Estimates from a network trained on simulations for possibly hypothetical materials (not simulated directly).

ML-HSE06 run on Li12CuBrCl12 [R3m] finished: predicted least direct gap with spin-orbit coupling = 4.48 eV
ML-HSE06 run on Cs3Ca2PaS6 [C2/m] finished: predicted least direct gap with spin-orbit coupling = 3.30 eV
ML-GW (G₀W₀@r²SCAN) run on H2InGaTe4 [I-4] finished: predicted least direct gap with spin-orbit coupling = 2.11 eV
ML-HSE06 run on C8H20I2La2O3Pt [P-1] finished: predicted least direct gap with spin-orbit coupling = 3.78 eV